Estimates for ideal, clean interfaces

With ML-r2SCAN+rVV10, we obtain for a film of Pt₃Sn(111) on BN(0001) (layered boron nitride type) (remark: this method failed its lab check) a work of separation of 0.44 J/m².
With ML-r2SCAN+rVV10, we obtain for TaTe₂(201̄) [C2/m] on Ge₂Sb₂Te₅(0001) [P3̄m1] (remark: this method failed a lab check: work of separation) a work of separation of 0.29 J/m².
Calculations on ZrB₂(101̄1) [P6/mmm] on CuNbO₃(021) [C2/m] with ML-r2SCAN+rVV10 (remark: this method failed a lab check: work of separation) yield a work of separation of 2.33 J/m².
With ML-r2SCAN+rVV10, we obtain for SrPd₂(111) [Fd3̄m] on LaMg₃(111) [Fm3̄m] a work of separation of 2.48 J/m².
With ML-r2SCAN+rVV10, we obtain for a film of CoAl(110) on rock salt-structured CaO(001) (remark: this method failed a lab check: a work of adhesion's change between two substrates) a work of separation of 0.89 J/m².
With ML-r2SCAN+rVV10, we obtain for Al(110) [Fm3̄m] on Ca₃VN₃(001) [Cmcm] (remark: this method failed a lab check: work of separation) a work of separation of 1.48 J/m².
With ML-r2SCAN+rVV10, we obtain for a film of La(111) on Sc-terminated aluminium diboride-structured ScB₂(112̄1) (remark: this method has passed no lab check, and failed one on pairs that react) a work of separation of 2.02 J/m².
With ML-r2SCAN+rVV10, we obtain for Pm-3m CoAl(110) on P63/mmc PtSn(10-10) a work of separation of 2.5 J/m².